Output of a DFT surrogate for known or invented materials.

## C11H11CaNO7(103) (space group P-1, triclinic)
ML-DFT (PBEsol) results
ionization energy: 5.80 eV

## Cs3V3Cu8 (space group P-3m1)
ML-r2SCAN+U results
remark: without LO-TO splitting
highest phonon wavenumber at q = 0 (without LO–TO splitting): 313 cm^-1

## RaSnVO5 (space group C2/c)
ML-r2SCAN+U and HSE06 results
static dielectric constant: 14.8

## CoFe$_{3}$ (space group P4/nmm), (111) surface plane
ML-r2SCAN+rVV10 results
work function Φ: 4.46 eV

## Ba2MgP2 (space group Cc), (31-1) surface
ML-r2SCAN meta-GGA results
*OH adsorption energy ΔE from r2SCAN: -1.10 eV

## amorphous Si79Y15Ca6 oxynitride with 59% N
ML-r2SCAN+rVV10 results
remark: a learned potential made the glass
density ρ: 3.26 g/cm3

## SnW2O8 (space group C2/c), at 300 K
ML-r2SCAN+U results
κ$_{lat}$ without phonon-isotope scattering: 6.9 W/(m K)

## Ir$_{6}$Sc$_{17}$FeS$_{36}$ (space group P1)
ML-HSE06 hybrid DFT results
estimated E$_{g}$: 1.41 eV

## apatite-type V$_{3}$Ba$_{5}$O$_{12}$F, Er incorporated on the Ba sublattice ($\mathrm{Er_{Ba}}$)
ML-r2SCAN with HSE06 band edges results
remark: further charges may be stable; 4f levels left out
transition level ε(+/0) measured from the VBM: 4.56 eV

## HgZnBeMnTe$_{4}$ (space group C2/c), (110) surface plane, from the bulk band edges
ML-r2SCAN+rVV10 results
ionization energy: 5.31 eV

## a-Ti–Lu–Zr–O (18.5 at.% Ti, 13.1 at.% Lu, 3.9 at.% Zr and 64.5 at.% O)
ML-r2SCAN with HSE06's shift results
remark: a learned potential made the glass; this method failed a lab check
estimated band gap energy by the Tauc method: 4.28 eV

## KSe3 (space group Im-3m), (321) surface
ML-r2SCAN+rVV10 results
surface energy σ: 0.27 J/m2

## a-Si–Sr–O–N (33.2 at.% Si, 1.8 at.% Sr, 58.5 at.% O and 6.5 at.% N)
ML-r2SCAN meta-GGA results
remark: a learned potential made the glass
estimated electronic gap counting tail states: 3.95 eV

## HfPtBa$_{2}$O$_{6}$ (space group Fm-3m)
ML-G0W0 with spin-orbit coupling results
estimated E$_{g}$: 3.64 eV

## K2BaNd2Te5 (space group P212121)
ML-r2SCAN meta-GGA results
remark: 4f levels left out
estimated E$_{g}$: 1.61 eV

## P-6m2 MoP(10-11) on P42/nmc HfO2(001)
ML-r2SCAN+rVV10 results
remark: this method failed a lab check
interfacial work of separation: 1.49 J/m2

## W(110) contact to 1L GaSe
ML-r2SCAN+rVV10 with HSE06 band edges results
remark: this method failed a lab check
electron Schottky barrier: 1.14 eV

## SmSF(001)/CaSc$_{2}$O$_{4}$(101) heterointerface
ML-r2SCAN+rVV10 with HSE06 band edges results
remark: 4f levels left out
valence-band edge of SmSF above that of CaSc$_{2}$O$_{4}$: 1.00 eV

## Fe$_{9}$Pd$_{2}$Zr (space group P3m1), (10-13) surface plane
ML-r2SCAN meta-GGA results
surface energy σ: 2.17 J/m2

## a-Hf–Nb–O–N (18.2 at.% Hf, 16.8 at.% Nb, 38.4 at.% O and 26.7 at.% N)
ML-r2SCAN with HSE06's shift results
remark: a learned potential made the glass; this method failed a lab check
estimated band gap energy by the Tauc method: 3.05 eV

## ReRb$_{3}$I$_{5}$Br$_{2}$ (space group P2$_{1}$/c)
ML-r2SCAN+rVV10 results
E$_{form}$: -1.10 eV per atom

## SrLaO3 (space group C2/c)
ML-r2SCAN+U results
effective mass of a hole (m*$_{h}$): 4.4 mₑ

## Sn$_{4}$Pt$_{3}$VCa$_{2}$ (space group P-4m2)
ML-r2SCAN meta-GGA results
estimated E$_{g}$: 0.00 eV

## Mg3P2 (space group Ia-3), C on P's site
ML-r2SCAN with HSE06 band edges results
remark: further charges may be stable
acceptor ionization energy (0/-): 0.55 eV

## amorphous SiO$_{2}$/HfO$_{2}$ with a mixed-oxide dipole layer (75% Tb, 25% Cs)
ML-r2SCAN meta-GGA results
remark: a learned potential made the glass; this method failed a lab check; the HfO2 is largely crystalline
gate threshold voltage shift: -0.761 V

## Ba$_{2}$B$_{11}$Ge$_{2}$O$_{22}$ (space group P-3m1)
ML-HSE06 hybrid DFT results
estimated E$_{g}$: 0.06 eV

## AuMg$_{2}$N (space group R-3m)
ML-r2SCAN meta-GGA results
E$_{form}$: -0.65 eV per atom

## a-HfNH (atomic ratio Hf:N:H = 60:22:18, ρ = 2.272 g/cm³)
ML-r2SCAN+rVV10 results
remark: a learned potential made the glass
E: 157 GPa

## PaCr$_{2}$LiO$_{8}$ (space group C2)
ML-r2SCAN+U results
estimated E$_{g}$: 0.50 eV

## Cs12Bi3RhO12 (space group P3m1)
ML-r2SCAN meta-GGA results
electronic dielectric permittivity ε$_{el}$ (r2SCAN meta-GGA): 3.52

## hexagonal GaN(11-20)/MnTiO$_{3}$(01-12) heterointerface
ML-r2SCAN+rVV10 with HSE06 band edges results
valence-band edge of GaN above that of MnTiO$_{3}$: -0.22 eV

## SrF$_{2}$(110) with a Cd(0001) overlayer
ML-r2SCAN+rVV10 results
remark: this method failed a lab check
interfacial work of separation: 0.40 J/m2